Estimates for ideal, clean interfaces

Sc(0001)/MoO2(100) (tugarinovite structure); surrogate r2SCAN+rVV10 (remark: this method has passed no lab check, and failed one on pairs that react); work of separation (WoS): 3.81 J/m2
Hf(0001)/ZrSiO4(101) (zircon structure); surrogate r2SCAN+rVV10 (remark: this method failed a lab check: a work of adhesion's change between two substrates); work of separation (WoS): 1.99 J/m2